Properties predicted by machine learning for possibly hypothetical materials (not simulated directly).

crystal & space group & system & method & remark & result \\
\hline
Al3Cu2 & P63/mmc & (0001) surface & an ML model of the study of adsorption in HSE06+D4 (starting from r²SCAN's structures) & - & adsorption energy E$_{ads}$ of HCOO calculated using HSE06 with the D4 dispersion correction -2.85 eV \\
LiTaO$_3$(10−10) covered by Mo(110) & - & - & ML-r²SCAN+rVV10 with HSE06 band edges & - & Schottky barrier Φ$_n$ 0.98 eV \\
bcc Cr(100)/hexagonal AlN(11-20) & - & - & ML-r²SCAN+rVV10 with HSE06 band edges & this method failed a lab check & Schottky barrier Φ$_n$ 2.51 eV \\
interface between crystalline Nb$_3$HfN$_4$ and a-ZrO$_2$, interfacial oxygen 2 nm⁻² & - & - & ML-r2SCAN & a learned potential made the glass & unrelaxed work of separation 4.14 J m-2 \\
Zr$_3$Ga$_2$/β-Ga$_2$O$_3$(-201) contact & - & - & ML-r²SCAN with HSE06 band edges & this method failed a lab check & Schottky barrier Φ$_n$ -0.23 eV \\
tetragonal Cu$_2$ZnGeSe$_4$ & I-4, tetragonal & copper vacancy hopping, ion charge: 1, path: the easiest & ML-HSE06 on a learned potential's paths & - & activation barrier for hopping 0.97 eV \\
AgH2As3O9 & P-1 & - & ML-r2SCAN & - & m$_h$ 9.9 m_0 \\
monoclinic NaLiTlInSn$_4$Br$_{12}$ & C2/c, monoclinic & - & ML-r²SCAN+rVV10 & - & electron band mass 0.67 m_0 \\
R-3m KSmS2(0001) on R-3m Bi2Te3(0001) & - & - & ML-r²SCAN+rVV10 with HSE06 band edges & 4f levels left out & valence band lineup (KSmS$_2$ measured from Bi$_2$Te$_3$) 0.86 eV \\
In$_{0.6875}$Ga$_{0.3125}$As$_{0.4375}$Sb$_{0.5625}$/In$_{0.1875}$Al$_{0.375}$Ga$_{0.4375}$Sb heterostructure grown on InP(001) & - & - & ML-HSE06 with spin–orbit coupling & this method failed a lab check & conduction band lineup (In$_{0.1875}$Al$_{0.375}$Ga$_{0.4375}$Sb measured from In$_{0.6875}$Ga$_{0.3125}$As$_{0.4375}$Sb$_{0.5625}$) 0.65 eV \\
Si$_{0.66}$Ge$_{0.23}$Nb$_{0.11}$O$_{2.055}$ glass & - & - & ML-r²SCAN+rVV10 & a learned potential made the glass & formation energy per atom -2.67 eV per atom \\
Ni2PdPt8 & C2/m & - & ML-r2SCAN & - & plasma frequency 4.23 eV \\